Machine-learning estimates, not calculations

ML-predicted r²SCAN gives In migration by the interstitial mechanism in SiC in P63mc (4H, charge +3) a migration barrier of 2.22 eV.

estimated HSE06 gives Ga on O's site next to interstitial N in bixbyite In2O3 in Ia-3 a binding energy (positive if they attract) (Fermi level at the conduction band's bottom) of 0.96 eV.

estimated HSE06 predicts that a complex of a Sn dopant on a Ga site and a vanadium interstitial in wurtzite GaN in P6₃mc, No. 186 has a binding energy (positive if they attract) (Sn_Ga(+1) + vanadium_i(+2) → Sn_Ga–vanadium_i(+3)) of -0.98 eV.

estimated HSE06 predicts that a complex of a Na dopant on a Zr site and a F interstitial (Na_Zr–Fᵢ) in monoclinic ZrO₂ in P2₁/c, No. 14 has a binding energy (positive if they attract) (Na_Zr(-1) + F_i(0) → Na_Zr–F_i(-1)) of 1.48 eV.